Estimates for ideal, clean interfaces

When FeB-type ZrGe(010) with an orthorhombic HfSi(001) overlayer is calculated with estimated r2SCAN+rVV10, the work of separation is 2.62 J/m². When cubic LuRh$_2$(100) with a L12 VRh$_3$(100) overlayer is calculated with estimated r2SCAN+rVV10, the work of separation is 4.89 J/m².